ML-r2SCAN+rVV10 with HSE06 band edges predicts that P41212 TeO2(110) on R3m GeTe(11-20) has a valence band discontinuity ΔEv (positive if higher in the film) of -2.24 eV.

ML-r2SCAN+rVV10 with HSE06 band edges predicts that the Pnnm ruthenium diantimonide (110)/P4_12_12 MgAs4 (100) interface has a valence band discontinuity ΔEv (positive if higher in the film) of 0.00 eV.

ML-r2SCAN+rVV10 with HSE06 band edges gives the Fm-3m lead sulfide (100)/P2_1/m titanium trisulfide (001) interface a valence band discontinuity ΔEv (positive if higher in the film) of 1.01 eV.

ML-r2SCAN+rVV10 with HSE06 band edges predicts that the R-3m KPrTe2 (0001)/R-3m TlErS2 (0001) interface (remark: 4f levels left out) has a valence band discontinuity ΔEv (positive if higher in the film) of -0.22 eV.